Estimated by a model fitted to DFT

Crystal, Symmetry, Case, Method, Remark, Result
β-Ga2O3, -, complex of Mo at a Ga site and Ti replacing a Ga atom, estimated HSE06, shallow levels aren't counted, transition level above valence band (+4/+3) 1.04 eV
alpha-Al2O3, -, Mg substituting for Al paired with Mg on the Al site, ML-estimated HSE06, shallow levels aren't counted, energy of the -1/-2 transition above the valence band top 1.44 eV
2H-WSe2, P63/mmc, Ti_W-O_i complex, estimated HSE06, shallow levels aren't counted, transition level above valence band (0/-1) 0.39 eV
zinc-blende GaAs, -, Be_Ga substitutional defect immediately neighbouring interstitial Fe, ML-predicted HSE06, shallow levels aren't counted, thermodynamic charge transition level (0/-1) from the valence band 1.15 eV
Si2N2O, Cmc21, nearest-neighbour pair of K substituting for Si and C occupying one N site, surrogate HSE06, shallow levels aren't counted, -3/-4 ionization level above the VBM 4.81 eV
wurtzite ZnO, -, complex of Li occupying one Zn site and C substituting for O at nearest-neighbour separation, ML-predicted HSE06, shallow levels aren't counted, +5/+4 level relative to the VBM 0.45 eV
zircon-type ZrSiO4, -, nearest-neighbour configuration of the Zr-on-Si substitution and substitutional N on the O site, estimated HSE06, shallow levels aren't counted, "+5/+4 level, VBM-referenced 0.85 eV"
wurtzite AlN, -, nearest-neighbour configuration of O substituting for N and substitutional O on the N site, ML-predicted HSE06, shallow levels aren't counted, position of the 0/-2 level above the VBM 5.57 eV
quartz-type GeO2, -, substitutional Si on the Ge site as a nearest neighbour of S at a site normally held by O, ML-estimated HSE06, shallow levels aren't counted, thermodynamic +1/0 level above the valence band 1.75 eV
HfO2, Pca21, substitutional Be on the Hf sublattice next to Ta substituting for Hf, ML-HSE06, shallow levels aren't counted, -1/-2 charge-state transition energy above the VBM 5.1 eV
wurtzite GaN, -, nearest-neighbor pair of a Cu atom at an interstitial site and In replacing a Ga atom, ML-predicted HSE06, shallow levels aren't counted, thermodynamic +2/+1 level above the valence band 0.59 eV
beta-Si3N4, P63/m, one Se atom in place of a host N atom paired with one Be atom in place of a host Si atom at nearest-neighbour distance, ML-HSE06, shallow levels aren't counted, E(+1/0) − E_VBM 0.53 eV